Estimates, from a fitted model

Columns: ML-estimated coefficient of linear thermal expansion [10⁻⁶/K]; ML-estimated modulus of elasticity [GPa]
H3 Hg2 I2 Li1, 31 15.7
Fe2N0.721C0.0477O0.1113, 17 191
LiTe2Yb, 20 48.5
Cs5SrAl3F16 (cesium strontium aluminum fluoride), 27 37.1
I2 N6 Pd1 (Pbca), 24 23.8
Cs0.75Li1.25O (cesium lithium oxide), 26 39.5
Li9 N1 O3, 22 127
Hf3 K2 Mg1 Mo8 O32 (C2/c), 10 62
MnSb2Te3Se2, 16 34.1
SbF5, 26 34.3
intermetallic Nb0.03Ta0.97 (Fd-3m), 6.6 183
Re5Ge3 (rhenium germanide), 7.7 251
H2 Nd1 O5 P1, 14 94
InCO3F, 14 80
Pr2 S7 Si2, 12 61
Tl2InPO7, 7.7 102
Tl3PdI5 (thallium palladium iodide) (Pbca), 30 16.7
molybdenum dinitride (MoN2), 5.0 459
Cd1 Ga2 Ge1 Se6, 9 51
Li2Ni2WO6 (lithium nickel tungsten oxide), 13 178
Si136N24, 5.0 161
Ge1 Mo1 O4, 5.7 278
YO13, 25 25.9
Zn0.69Co0.31O, 10 144